junction between β-(Al0.25Ga0.75)2O3 and β-Al0.25In0.25Ga1.5O3 on β-AlGaO3(001) | an ML model of a dielectric-dependent hybrid with spin–orbit coupling (remark: this method failed a lab check) | electron barrier from the first layer into the second: -0.47 eV